A fitted model's guesses for possibly hypothetical materials (not first-principles results):

hexagonal TaSi2 (0001)/cubic PtP2 (100) Schottky contact by ML-r2SCAN+rVV10 with HSE06 band edges (remark: this method failed a lab check) → Schottky barrier height for electrons 1.02 eV
I4/mcm TiSb2(101) on Fd-3m C(100), fit 3 by ML-r2SCAN+rVV10 with HSE06 band edges (remark: this method failed a lab check) → Schottky barrier height for electrons 4.26 eV
P63/mmc Os(0001) on C2/c LaNbO4(22-1) by ML-r2SCAN+rVV10 with HSE06 band edges (remark: this method failed a lab check) → Schottky barrier height for electrons 1.81 eV
fcc Pt (100)/monoclinic BiSe2 (10-1) Schottky contact by ML-r2SCAN+rVV10 with HSE06 band edges (remark: this method failed a lab check) → Schottky barrier height for electrons 0.52 eV
monoclinic NbSb2 (10-1)/rhombohedral AlF3 (01-12) Schottky contact by ML-r2SCAN+rVV10 with HSE06 band edges (remark: this method failed a lab check) → Schottky barrier height for electrons 2.74 eV
cubic LaCd (111)/orthorhombic P (010) Schottky contact by ML-r2SCAN+rVV10 with HSE06 band edges (remark: this method failed a lab check) → Schottky barrier height for electrons 0.26 eV
P-6m2 WN(10-10) on Cmc21 K2Se3(010) by ML-r2SCAN+rVV10 with HSE06 band edges (remark: this method failed a lab check) → Schottky barrier height for electrons 0.53 eV
γ′-Cu3Al (001)/PbFCl-type LaSF (001) Schottky contact by ML-r2SCAN+rVV10 with HSE06 band edges (remark: this method failed a lab check) → Schottky barrier height for electrons -0.15 eV
monoclinic Ir4Si5 (001)/tetragonal Pb2ZrTiO6 (110) [perovskite (100)] Schottky contact by ML-r2SCAN+rVV10 with HSE06 band edges (remark: this method failed a lab check) → Schottky barrier height for electrons 0.42 eV
Fm-3m Yb(111) on P4/nmm LaCuOSe(101), fit 2 by ML-r2SCAN+rVV10 with HSE06 band edges (remark: this method failed a lab check) → Schottky barrier height for electrons 0.71 eV
L12 ThRh3 (110)/rock-salt MgO (100) Schottky contact by ML-r2SCAN+rVV10 with HSE06 band edges (remark: this method failed a lab check) → Schottky barrier height for electrons 3.23 eV
hcp Er (10-10)/cubic Li2Te (111) Schottky contact by ML-r2SCAN+rVV10 with HSE06 band edges (remark: this method failed a lab check; 4f levels left out) → Schottky barrier height for electrons 0.54 eV
cubic AuZn (110)/tetragonal AgIn5Se8 (001) Schottky contact by ML-r2SCAN+rVV10 with HSE06 band edges (remark: this method failed a lab check) → Schottky barrier height for electrons -0.06 eV
tetragonal Ti5Si4 (001)/tetragonal KAlF4 (001) Schottky contact by ML-r2SCAN+rVV10 with HSE06 band edges (remark: this method failed a lab check) → Schottky barrier height for electrons 2.11 eV
Fm-3m Al(100) on Pnnm RuAs2(101) by ML-r2SCAN+rVV10 with HSE06 band edges (remark: this method failed a lab check) → Schottky barrier height for electrons 0.42 eV
P63/mmc Ru(10-10) on Cmc21 Bi2SiO5(100) by ML-r2SCAN+rVV10 with HSE06 band edges (remark: this method failed a lab check) → Schottky barrier height for electrons 1.41 eV
CsCl-type NdHg (110)/tetragonal Si3Ge (210) [diamond structure (310)] Schottky contact by ML-r2SCAN+rVV10 with HSE06 band edges (remark: this method failed a lab check; 4f levels left out) → Schottky barrier height for electrons 0.37 eV
trigonal NiTe2 (0001)/tetragonal Sr3Ti2O7 (001) Schottky contact by ML-r2SCAN+rVV10 with HSE06 band edges (remark: this method failed a lab check) → Schottky barrier height for electrons 2.49 eV
cubic Pd3Sn (110)/RuV2 (010) (Pnnm) Schottky contact by ML-r2SCAN+rVV10 with HSE06 band edges (remark: this method failed a lab check) → Schottky barrier height for electrons 1.16 eV
C2/m TaTe2(20-1) on Fm-3m PbSe(100) by ML-r2SCAN+rVV10 with HSE06 band edges (remark: this method failed a lab check) → Schottky barrier height for electrons 0.42 eV
tetragonal MnIr (112)/cubic SnF3 (100) Schottky contact by ML-r2SCAN+rVV10 with HSE06 band edges (remark: this method failed a lab check) → Schottky barrier height for electrons 1.47 eV
cubic HfN (100)/tetragonal HfO2 (100) Schottky contact by ML-r2SCAN+rVV10 with HSE06 band edges (remark: this method failed a lab check) → Schottky barrier height for electrons 1.26 eV
orthorhombic PdSi (011)/cubic BeSe (110) Schottky contact by ML-r2SCAN+rVV10 with HSE06 band edges (remark: this method failed a lab check) → Schottky barrier height for electrons 1.62 eV
P63/mmc Tm(10-10) on Cmcm Ca3VN3(010) by ML-r2SCAN+rVV10 with HSE06 band edges (remark: this method failed a lab check; 4f levels left out) → Schottky barrier height for electrons 0.37 eV